These calculated values have been blurred a little, so none is exact.

The approximate r2SCAN (VASP, relaxed, spin orbit: False) prediction for the electron SBH shift of In substituting for Ge in plane 3 at the interface of amorphous Ti₀.₃₃(Si,Ge)0.67 on Si₀.₅Ge₀.₅ (site 4, with 1 Ti, 1 Ge and 3 Si neighbors, sample 4) is about 0.50 eV.
The approximate r2SCAN (VASP, relaxed) result for the electron SBH shift of the Se-doped a-Ti₀.₅₀Si₀.₅₀/Si contact (wide sample 3, dopant on Si site 6 in the film, next to 7 Ti + 2 Si) is 0.01 eV.
When a-Ti₀.₅₀Si₀.₅₀/Si contact sample #7 with Si-site S in the film (site #3, neighbors 7 × Ti, 1 × Si) is treated with approximate r2SCAN (VASP, relaxed, force limit: 0.01), the electron SBH shift is 0.0 eV.
We consider sample 23 of the contact of amorphous Ti₀.₅₀Si₀.₅₀ on silicon with Si replaced by Al at plane 2, site 1 (4 Si neighbours), for which the approximate HSE06 + SOC electron SBH shift is 0.21 eV.
Result for Sb for Si in the film (site 1, with 1 Ti and 3 Si as neighbours) at a contact of amorphous Ti0.50Si0.50 on Si, sample 10, approximate r2SCAN (Ansatz, unrelaxed, k points: 4, spin orbit: False) level, electron SBH shift: -0.30 eV.
For the electron SBH shift of substitutional As on Si site 3 (4 Ti and 2 Si neighbors) in layer 1 of the a-Ti₀.₅₀Si₀.₅₀/Si interface (sample 7), approximate HSE06 + SOC yields -0.08 eV.
For the electron SBH shift of As for Si in plane 2 (site 4, with 3 Ti and 3 Si as neighbours) at a contact of amorphous Ti0.50Si0.50 on Si, sample 17, approximate HSE06 + SOC yields 0.02 eV.
Evaluating the electron SBH shift for sample 17 of the contact of amorphous Ti₀.₅₀Si₀.₅₀ on silicon with Si replaced by As at plane 5, site 1 (4 Si neighbours) with approximate r2SCAN (Ansatz, on VASP's structure) gives -0.9 eV.
We report the approximate r2SCAN (Ansatz, unrelaxed) electron SBH shift for the S_Si point defect in layer 1 of Si₀.₅Ge₀.₅/a-Ti₀.₅₀(Si,Ge)0.50 interface sample 2 (site 1, coordination environment: 3 Ti, 2 Ge, 1 Si) as -0.06 eV.
Property: electron SBH shift; system: the S-doped a-Ti₀.₅₀Si₀.₅₀/Si contact (wide sample 4, dopant on Si site 1 in the film, next to 2 Ti + 4 Si); approximate r2SCAN (VASP, unrelaxed) value: about 0.04 eV.
The approximate HSE06 + SOC functional places the electron SBH shift for the Ga dopant occupying Si site 1 in layer 1 of an amorphous Ti₀.₃₃(Si,Ge)0.67 contact to Si₀.₅Ge₀.₅ (1 Ge and 3 Si nearest neighbors, sample 3) at 0.4 eV.
The approximate r2SCAN (VASP, relaxed, k points: 4) data give the electron SBH shift for sample 3 of the contact of amorphous Ti₀.₅₀Si₀.₅₀ on silicon with Si replaced by As at plane 5, site 1 (4 Si neighbours) as -0.50 eV.
For the electron SBH shift of a-Ti₀.₅₀Ge₀.₅₀/Ge contact sample #1 with Ge-site B in the film (site #8, neighbors 5 × Ti, 2 × Ge), approximate r2SCAN (VASP, relaxed) yields -0.04 eV.
For the electron SBH shift for the Se-doped a-Ti₀.₅₀Si₀.₅₀/Si contact (wide sample 3, dopant on Si site 6 in the film, next to 7 Ti + 2 Si), the approximate HSE06 (Ansatz, unrelaxed) value is -0.06 eV.
With approximate HSE06 + SOC, the electron SBH shift for a-Ti₀.₅₀Si₀.₅₀/Si contact sample #6 with Si-site As in the film (site #10, neighbors 4 × Ti, 4 × Si) is about -0.14 eV.
Q: What is the approximate r2SCAN (VASP, relaxed) electron SBH shift for Ga for Ge in plane 1 (site 3, with 1 Ti, 2 Ge and 1 Si as neighbours) at a contact of amorphous Ti0.33(Si,Ge)0.67 on Si0.5Ge0.5, sample 2? A: about 0.10 eV.
For the Sb dopant occupying Si site 2 in layer 5 of an amorphous Ni₀.₅₀(Si,Ge)0.50 contact to Si₀.₅Ge₀.₅ (3 Ge and 1 Si nearest neighbors, sample 4), the electron SBH shift at the approximate r2SCAN (VASP, relaxed) level of theory is about -0.9 eV.
